The ML-estimated static dielectric constant of Ba2Eu0.08Dy0.92NbCe0.018O6.04 is generally given as 90.
In contrast, Bi5Cs3Cu2Te10 has an ML-estimated atomic volume Ω of 36 Å³ per atom.